At the ML-DFT (r2SCAN) level, the interface between crystalline HfYC<sub>2</sub> and Al<sub>2</sub>O<sub>3</sub> (remark: a learned potential made the glass; this method failed a lab check) shows a Φ<sub>m</sub>,eff of 3.59 eV. At the ML-DFT (r2SCAN) level, the interface between BeTa and SiO<sub>2</sub> (remark: a learned potential made the glass; this method failed a lab check) shows a Φ<sub>m</sub>,eff of 4.00 eV. At the ML-DFT (r2SCAN) level, the interface between FeW and Al<sub>2</sub>O<sub>3</sub>, interfacial oxygen 7 nm⁻² (remark: a learned potential made the glass; this method failed a lab check) shows a Φ<sub>m</sub>,eff of 5.02 eV. At the ML-DFT (r2SCAN) level, the interface between CdTa and Al<sub>2</sub>O<sub>3</sub> (remark: a learned potential made the glass; this method failed a lab check) shows a Φ<sub>m</sub>,eff of 3.84 eV. At the ML-DFT (r2SCAN) level, the interface between crystalline MoTaN<sub>2</sub> and ZrO<sub>2</sub> (remark: a learned potential made the glass; this method failed a lab check) shows a Φ<sub>m</sub>,eff of 3.84 eV. At the ML-DFT (r2SCAN) level, the interface between crystalline ZrMoC<sub>2</sub> and Al<sub>2</sub>O<sub>3</sub>, interfacial oxygen 4.5 nm⁻² (remark: a learned potential made the glass; this method failed a lab check) shows a Φ<sub>m</sub>,eff of 4.08 eV. According to ML-DFT (r2SCAN), the interface between Ru<sub>3</sub>Hf and HfO<sub>2</sub>, interfacial oxygen 2 nm⁻² (remark: a learned potential made the glass; this method failed a lab check) has a Φ<sub>m</sub>,eff of 4.25 eV. According to ML-DFT (r2SCAN), Ba3Al on amorphous HfSiO4 (remark: a learned potential made the glass; this method failed a lab check) has a Φ<sub>m</sub>,eff of 3.60 eV. At the ML-DFT (r2SCAN) level, the interface between Rh<sub>3</sub>Ni and HfO<sub>2</sub> (remark: a learned potential made the glass; this method failed a lab check) shows a Φ<sub>m</sub>,eff of 4.64 eV. According to ML-DFT (r2SCAN), the interface between crystalline TaW and ZrO<sub>2</sub> (remark: a learned potential made the glass; this method failed a lab check) has a Φ<sub>m</sub>,eff of 3.79 eV. According to ML-DFT (r2SCAN), the interface between LaIr and ZrO<sub>2</sub> (remark: a learned potential made the glass; this method failed a lab check) has a Φ<sub>m</sub>,eff of 3.58 eV. According to ML-DFT (r2SCAN), Tc3W on amorphous ZrO2 (remark: a learned potential made the glass; this method failed a lab check) has a Φ<sub>m</sub>,eff of 4.18 eV. At the ML-DFT (r2SCAN) level, the interface between crystalline TaZr and HfSiO<sub>4</sub> (remark: a learned potential made the glass; this method failed a lab check) shows a Φ<sub>m</sub>,eff of 3.98 eV. According to ML-DFT (r2SCAN), the interface between crystalline TiAlN<sub>2</sub> and HfO<sub>2</sub> (remark: a learned potential made the glass; this method failed a lab check) has a Φ<sub>m</sub>,eff of 3.50 eV. According to ML-DFT (r2SCAN), the interface between Ga<sub>3</sub>Al and Al<sub>2</sub>O<sub>3</sub>, interfacial oxygen 2 nm⁻² (remark: a learned potential made the glass; this method failed a lab check) has a Φ<sub>m</sub>,eff of 4.03 eV. At the ML-DFT (r2SCAN) level, crystalline Hf3NbC4 on amorphous HfO2 (remark: a learned potential made the glass; this method failed a lab check) shows a Φ<sub>m</sub>,eff of 4.18 eV.